Estimates from a network trained on simulations for real and hypothetical materials:

a Ni (111) coating on Ti-terminated Ti2SC (0001) was studied in ML-r2SCAN+rVV10 (remark: this method failed a lab check), where its work of separation equals 5.01 J m⁻².

Within ML-r2SCAN+rVV10, a Pb (001) coating on CaF2 (111) (remark: this method failed a lab check) is found to have a work of separation of 0.24 J m⁻².

a Co (0001) coating on LiCl (001) was studied in ML-r2SCAN+rVV10 (remark: this method failed a lab check), where its work of separation equals 0.43 J m⁻².

Within ML-r2SCAN+rVV10, an Al (111) coating on NiSi (011) (remark: this method failed a lab check) is found to have a work of separation of 2.27 J m⁻².

a Pd (111) coating on ReO3 (110) was studied in ML-r2SCAN+rVV10 (remark: this method failed a lab check), where its work of separation equals 0.73 J m⁻².

Within ML-r2SCAN+rVV10, a TiN (001) coating on Sn-terminated SrSnO3 (010) (remark: this method failed a lab check) is found to have a work of separation of 2.52 J m⁻².

a Na (110) coating on N-terminated Ta2N (0001) was studied in ML-r2SCAN+rVV10 (remark: this method failed a lab check), where its work of separation equals 1.37 J m⁻².

an Os (0001) coating on NaF (001) was studied in ML-r2SCAN+rVV10 (remark: this method failed a lab check), where its work of separation equals 0.42 J m⁻².

Within ML-r2SCAN+rVV10, an Al (111) coating on TiC (001) (remark: this method failed a lab check) is found to have a work of separation of 2.14 J m⁻².

a Sb (0001) coating on TiSi (110) was studied in ML-r2SCAN+rVV10 (remark: this method failed a lab check), where its work of separation equals 0.90 J m⁻².

Within ML-r2SCAN+rVV10, a Co (0001) coating on anatase-structured TiO2 (001) (remark: this method failed a lab check) is found to have a work of separation of 1.46 J m⁻².

Within ML-r2SCAN+rVV10, a Pd (111) coating on Ca-terminated CaSnO3 (010) (remark: this method failed a lab check) is found to have a work of separation of 1.17 J m⁻².

Within ML-r2SCAN+rVV10, a Sn (100) coating on SrHfO3 (001) (remark: this method failed a lab check) is found to have a work of separation of 0.83 J m⁻².

a Cd (0001) coating on rock salt-structured TaN (110) was studied in ML-r2SCAN+rVV10 (remark: this method failed a lab check), where its work of separation equals 2.14 J m⁻².

Within ML-r2SCAN+rVV10, a La (001) coating on CaO (001) (remark: this method failed a lab check) is found to have a work of separation of 0.82 J m⁻².

Within ML-r2SCAN+rVV10, V(110) on CaTiO3(001) (orthorhombic perovskite structure) (remark: this method failed a lab check) is found to have a work of separation of 2.68 J m⁻².

Within ML-r2SCAN+rVV10, an In (101) coating on Ti2N (101) (remark: this method failed a lab check) is found to have a work of separation of 2.33 J m⁻².

Within ML-r2SCAN+rVV10, a CuZn (110) coating on MoO2 (−101) (remark: this method failed a lab check) is found to have a work of separation of 0.92 J m⁻².

a K (110) coating on SnO2 (110) was studied in ML-r2SCAN+rVV10 (remark: this method failed a lab check), where its work of separation equals 1.50 J m⁻².

Within ML-r2SCAN+rVV10, Sr(001) on HfSiO4(101) (zircon structure) (remark: this method failed a lab check) is found to have a work of separation of 1.45 J m⁻².

Within ML-r2SCAN+rVV10, an Al (111) coating on La2SiO5 (100) (remark: this method failed a lab check) is found to have a work of separation of 0.99 J m⁻².

Within ML-r2SCAN+rVV10, a Ni (111) coating on LiGaO2 (010) (remark: this method failed a lab check) is found to have a work of separation of 1.58 J m⁻².

Cu3Au(111) on LaScO3(100) (orthorhombic perovskite structure) was studied in ML-r2SCAN+rVV10 (remark: this method failed a lab check), where its work of separation equals 1.12 J m⁻².

a Co (0001) coating on YB2 (10−11) was studied in ML-r2SCAN+rVV10 (remark: this method failed a lab check), where its work of separation equals 3.30 J m⁻².